README: all listed values are machine-learned estimates of what the stated method would give and should not be cited as calculations or measurements. Some random noise has been added.

Method: ML-estimated HSE06; property: pair binding energy (energy of the isolated neutral defects minus that of the neutral pair); structure: an extra C atom between lattice sites paired with one Cu atom in place of a host Si atom at nearest-neighbour distance in 3C-SiC; value: 2.7 eV.
System: the Ta(110)/LiYF4(101) (scheelite structure) interface after the addition of Cl at an areal density of 7.7 nm^-2 (remark: this method failed a lab check: a work of adhesion's change between two substrates); functional: ML-estimated r2SCAN+rVV10; relaxed separation energy per unit area: about 0.27 J/m2.
As for In substituting for Mg next to an extra Zr atom between lattice sites in rock-salt MgO, the defect binding energy (pair and separate parts all uncharged, positive means bound) with ML-estimated HSE06 comes out at 1.92 eV.
Applied to the nearest-neighbour pair of Ca on the Si sublattice and a single Co interstitial in Si, ML-estimated HSE06 gives the neutral complex binding energy as 2.55 eV.
ML-estimated r2SCAN+rVV10 separation energy per unit area (after relaxation, impurity kept on the side that minimizes the energy) for the TiN(001)-on-MnP-type PtSi(111) interface carrying 12.8 atoms of H per square nanometre (remark: this method has passed no lab check, and failed one on pairs that react): 0.40 J/m2.
Using ML-estimated r2SCAN, we find that the segregation energy (best interface site versus semiconductor bulk, negative values favour pile-up) for interstitial Mn in the interfacial region of NiSi2/SiGe(001) (remark: an idealized interface) is -3.5 eV.
Modelling EuSi2 on Si(110) with an interstitial Sc atom at the interface (remark: an idealized interface) with ML-estimated r2SCAN, one finds that the segregation energy (minimum dopant energy over interface sites minus its energy within the semiconductor) is about -3.7 eV.
As for the PdSi/Si(110) heterointerface hosting the Te_Si substitutional defect (remark: an idealized interface), the segregation energy (energy change on moving the dopant from inside the semiconductor to its most stable interface site) with ML-estimated r2SCAN comes out at -2.21 eV.
